A fitted model's guesses for materials that may not exist (not calculations):

ML-DFT-r2SCAN predicts that Ca7Ga2Si12Pd9Pt5 in No. 166 has an ε2 at 5 eV excluding the intraband (Drude) term of 6.74.

ML-DFT-r2SCAN predicts that LaSc5Ru4 in P4/mmm has an ε2 at 5 eV excluding the intraband (Drude) term of 10.4.